Output of a DFT surrogate (not first-principles results)

Calculations on Hf4Sc10N15(001) (P4/n, No. 85) with ML-r2SCAN meta-GGA yield a work function φ of 2.99 eV.

Calculations on Mn3Mo3B4 (Amm2, No. 38) with ML-r2SCAN meta-GGA yield a ħω_p of 2.57 eV.

Calculations on NdZr2Ag(001) (Pmma, No. 51) with ML-r2SCAN meta-GGA yield a work function φ of 3.02 eV.

With ML-r2SCAN+U, we obtain for K3AgF12 (R-3, No. 148) a G-modulus of 9.0 GPa.

Calculations on the (201) surface of AlCo (P4/nmm) with ML-r2SCAN meta-GGA yield a work function φ of 4.43 eV.

Calculations on NaCl-type NaH(100)/trirutile-type MgTa2O6(100) with ML-r2SCAN+rVV10 with HSE06 band edges yield a VBO (NaH − MgTa2O6) of 2.82 eV.

With ML-r2SCAN+rVV10, we obtain for Ca6P3O2 (I4/mmm, No. 139) a G-modulus of 31.7 GPa.

With ML-r2SCAN+rVV10 with HSE06 band edges, we obtain for cubic In2O3(110)/high-temperature BaSiO3(001) a VBO (In2O3 − BaSiO3) of 0.63 eV.

Calculations on amorphous Mg40Sb28Sr23Al9 oxide with an ML model of a learned potential yield a ρ of 3.99 g/cm^3.

With ML-r2SCAN with HSE06 band edges, we obtain for a ZrTe3/AlN(10-10) Schottky junction (remark: this method failed a lab check) a φ_Bn of 2.61 eV.

Calculations on MnH2Br3 (P63/mmc, No. 194) with ML-r2SCAN+U+rVV10 yield a CBM effective mass of 2.33 mₑ.

Calculations on amorphous P–O–N (35.4 at.% P, 16.8 at.% O and 47.8 at.% N) with ML-r2SCAN+rVV10 (remark: a learned potential made the glass) yield a formation energy of -1.18 eV/atom.

Calculations on AgScCr2O8 (P-62m, No. 189) with ML-r2SCAN meta-GGA yield a static dielectric constant κ of 11.8.

With ML-r2SCAN+U+rVV10, we obtain for GdLu7O12 (I212121, No. 24) a compression modulus of 166 GPa.

Calculations on F in Pt at 750 K with ML-r2SCAN meta-GGA yield a free energy of grain boundary segregation of -0.60 eV.

Calculations on a fluorine vacancy in ZnF2 (Pnma, No. 62) with ML-r2SCAN with HSE06 band edges (remark: further charges may be stable) yield a (0/-) acceptor level above the valence band of 5.40 eV.

Calculations on RbLiHfS3 (I-42m, No. 121) with ML-HSE06 hybrid DFT yield a predicted E_gap of 2.67 eV.

Calculations on Fe(NO3)2(010) (Pbca, No. 61) with ML-r2SCAN+U+rVV10 yield an ionization potential of 6.95 eV.

With ML-HSE06+SOC, we obtain for the In0.375Al0.1875Ga0.4375As–InP heterointerface on InP(001) (remark: this method failed a lab check) a VBO (In0.375Al0.1875Ga0.4375As − InP) of 0.39 eV.

With ML-r2SCAN meta-GGA, we obtain for amorphous Co69B24Hf7 (remark: a learned potential made the glass) a formation energy of -0.06 eV/atom.

Calculations on SrCaAl2B2N4 (P63/mmc, No. 194) with ML-r2SCAN meta-GGA yield a m_h of 0.67 mₑ.

Calculations on Ba4NaUIn3N8 (Pm, No. 6) with ML-r2SCAN meta-GGA yield a CBM effective mass of 4.0 mₑ.

Calculations on SrCu2P2(001) (I4/mmm, No. 139) with an ML model of the study of adsorption in HSE06 (starting from r2SCAN's structures) yield an E_ads(H) from HSE06 of -0.06 eV.

Calculations on amorphous SnSbSeS (atomic ratio Sn:Sb:Se:S = 17:26:14:43) with an ML model of a learned potential yield a ρ of 4.63 g/cm^3.